A machine-learned model estimated all of the following values to approximate the stated functional; they are not calculations or measurements. Some random noise has been added.

In the case of the Ir/Si(110) interface with N occupying one Si site (remark: an idealized interface), the interfacial dopant segregation energy from surrogate r²SCAN is -4.04 eV.
Q: What is the surrogate r²SCAN segregation energy (dopant energy at the best interface site minus that inside the semiconductor) for substitutional Sn at the plane of contact between Sc₃RuC₄ and Si(110) (remark: an idealized interface)? A: -0.34 eV.
The surrogate r²SCAN data give the dopant segregation energy (best interface site relative to the semiconductor interior, negative if the interface is preferred) for the ZrGe/SiGe(001) heterointerface hosting Ag at an interstitial site (remark: an idealized interface) as -2.19 eV.
As for one Al atom in place of a host Ge atom located at the Ge(111)/PtGe₂ (CaCl2 type) boundary (remark: an idealized interface), the segregation energy (minimum dopant energy over interface sites minus its energy within the semiconductor) with surrogate r²SCAN comes out at -1.05 eV.
The value we adopt for the surrogate r²SCAN energy of segregation (dopant at the optimal interface site minus dopant in the semiconductor) of Se on a host lattice site at the SiGe(110) face beneath a layer of TiSi (FeB type) (remark: an idealized interface) is -2.7 eV.
Note on Bi at a site normally held by Si where Zr₅Ge₃ (Mn5Si3 type) meets SiGe(001) (remark: an idealized interface): segregation energy per dopant atom with surrogate r²SCAN is about -1.93 eV.
